NaTl2Sc3F12 (R-3m), F vacancy (V_{F}), in the growth that favours it most by ML-r2SCAN with HSE06 band edges (remark: further charges may be stable) → defect formation energy E^f for a mid-gap Fermi level 0.8 eV
Cd2Si2AsP3 (C2), Cd vacancy (V_{Cd}), in the growth that favours it most by ML-r2SCAN with HSE06 band edges (remark: further charges may be stable) → defect formation energy E^f for a mid-gap Fermi level 1.5 eV